Task: estimate the ML-r2SCAN+rVV10 result for B-terminated ZrB<sub>2</sub>(0001) (aluminium diboride type) covered by Pd(111) (remark: this method failed a lab check).
Answer: ideal work of separation 4.74 J/m²

Q: What does ML-r2SCAN+rVV10 give for Ni(001) on LaGaO3(010) (orthorhombic perovskite structure) (remark: this method failed a lab check)?
A: The ideal work of separation is 2.53 J/m².

Task: estimate the ML-r2SCAN+rVV10 result for Y-terminated YB<sub>2</sub>(11−21) (aluminium diboride type) covered by Ag(001) (remark: this method failed a lab check).
Answer: ideal work of separation 1.94 J/m²

Task: estimate the ML-r2SCAN+rVV10 result for Si<sub>3</sub>N<sub>4</sub>(10−10) (α-silicon nitride structure) covered by Cu<sub>3</sub>Au(111) (remark: this method failed a lab check).
Answer: ideal work of separation 1.82 J/m²

Task: estimate the ML-r2SCAN+rVV10 result for Ti-terminated Ti<sub>2</sub>GaC(0001) (211 MAX type) covered by Cu(111) (remark: this method failed a lab check).
Answer: ideal work of separation 4.26 J/m²

Q: What does ML-r2SCAN+rVV10 give for MgF<sub>2</sub>(110) (rutile type) covered by Ta(110) (remark: this method failed a lab check)?
A: The ideal work of separation is 0.82 J/m².

Q: What does ML-r2SCAN+rVV10 give for MoSi<sub>2</sub>(001) (molybdenum disilicide type) covered by Mo(110) (remark: this method failed a lab check)?
A: The ideal work of separation is 4.75 J/m².

Task: estimate the ML-r2SCAN+rVV10 result for CaO(001) (rock salt type) covered by Au(001) (remark: this method failed a lab check).
Answer: ideal work of separation 0.87 J/m²

Q: What does ML-r2SCAN+rVV10 give for TiC(001) (rock salt type) covered by Cu<sub>3</sub>Au(111) (remark: this method failed a lab check)?
A: The ideal work of separation is 2.29 J/m².

Task: estimate the ML-r2SCAN+rVV10 result for YTaO<sub>4</sub>(010) (M′-fergusonite type) covered by Os(0001) (remark: this method failed a lab check).
Answer: ideal work of separation 0.91 J/m²

Q: What does ML-r2SCAN+rVV10 give for C-terminated WC(0001) (tungsten carbide type) covered by Nb(110) (remark: this method failed a lab check)?
A: The ideal work of separation is 6.59 J/m².

Q: What does ML-r2SCAN+rVV10 give for W<sub>5</sub>Si<sub>3</sub>(101) (W5Si3 type) covered by Ta(110) (remark: this method failed a lab check)?
A: The ideal work of separation is 4.92 J/m².

Task: estimate the ML-r2SCAN+rVV10 result for Pb(001) on LaPO4(010) (monazite structure) (remark: this method failed a lab check).
Answer: ideal work of separation 0.31 J/m²

Q: What does ML-r2SCAN+rVV10 give for Tl(0001) on NaTaO3(001) (orthorhombic perovskite structure) (remark: this method failed a lab check)?
A: The ideal work of separation is 0.42 J/m².

Q: What does ML-r2SCAN+rVV10 give for ZnO(10−10) (wurtzite type) covered by Al<sub>3</sub>Sc(111) (remark: this method failed a lab check)?
A: The ideal work of separation is 1.80 J/m².

Q: What does ML-r2SCAN+rVV10 give for Pd<sub>2</sub>Si(0001) (Fe2P type) covered by Be(0001) (remark: this method failed a lab check)?
A: The ideal work of separation is 2.81 J/m².

Q: What does ML-r2SCAN+rVV10 give for Ti<sub>2</sub>N(110) (anti-rutile type) covered by Ba(110) (remark: this method failed a lab check)?
A: The ideal work of separation is 1.65 J/m².

Task: estimate the ML-r2SCAN+rVV10 result for MoSi-terminated Mo<sub>3</sub>Si(001) (A15 type) covered by Os(0001) (remark: this method failed a lab check).
Answer: ideal work of separation 4.77 J/m²

Task: estimate the ML-r2SCAN+rVV10 result for Pd<sub>2</sub>Si(0001) (Fe2P type) covered by Na(110) (remark: this method failed a lab check).
Answer: ideal work of separation 1.52 J/m²

Q: What does ML-r2SCAN+rVV10 give for RuO<sub>2</sub>(101) (rutile type) covered by Sr(001) (remark: this method failed a lab check)?
A: The ideal work of separation is 3.02 J/m².

Task: estimate the ML-r2SCAN+rVV10 result for Pd(001) on MoSi-ended Mo3Si(001) (A15 structure) (remark: this method failed a lab check).
Answer: ideal work of separation 4.55 J/m²

Q: What does ML-r2SCAN+rVV10 give for MoSi<sub>2</sub>(110) (molybdenum disilicide type) covered by Ag(001) (remark: this method failed a lab check)?
A: The ideal work of separation is 2.11 J/m².

Q: What does ML-r2SCAN+rVV10 give for KBr(001) (rock salt type) covered by Tl(0001) (remark: this method failed a lab check)?
A: The ideal work of separation is 0.26 J/m².

Q: What does ML-r2SCAN+rVV10 give for Ca(111) on Al-ended LiAlO2(101) (γ-LiAlO2 structure) (remark: this method failed a lab check)?
A: The ideal work of separation is 1.94 J/m².